Compound; Space group; Theory; Onset of direct absorption at 1 per μm [eV]
C6H16MgN2O11; C2/c; ML-r2SCAN+rVV10 shifted to the HSE06 gap; 6.16
K3CePu2Se6; C2/m; ML-r2SCAN+rVV10 shifted to the HSE06 gap; 2.79
CdIn4P4S; R3m; ML-r2SCAN+rVV10 shifted to the HSE06 gap; 1.50
FeRuSbO6; P4_2nm; ML-r2SCAN shifted to the HSE06 gap; 2.33